Approximate values: calculated results with some random noise added.

Density functional theory with approximate r²SCAN+rVV10 with HSE06 band edges puts the conduction band discontinuity ΔE$_{c}$ (positive if higher in SnS) for SnS on WSi2N4 at about 0.5 eV.
The approximate r²SCAN prediction for the dopant energy at the interface relative to that in bulk AlAs of tellurium occupying the arsenic site at the boundary between the AlAs layer and the underlying GaAs(001) (areal density 1.56 × 10¹⁴ cm⁻²) is -0.1 eV.
What does approximate r²SCAN give for the ΔE$_{seg}$ (deepest site) of Na solute in hcp Co at 600 K? -0.9 eV.
Approximate r²SCAN peak energy of the highest guest-atom jump for the W–vacancy pair moving on the Sn sublattice in SnO$_{2}$ (tin dioxide) (P4$_{2}$/mnm, rutile, doubly negative): 4.1 eV.
Based on approximate r²SCAN, the migration energy in the (0 0 1) plane for diffusion of interstitial In in ZnO (zinc oxide) (P6$_{3}$mc, wurtzite, triply positive) (remark: r2SCAN's barrier changed by +0.34 eV from the smaller supercell to the larger, so it may not be converged in the cell's size) is estimated at 1.8 eV.
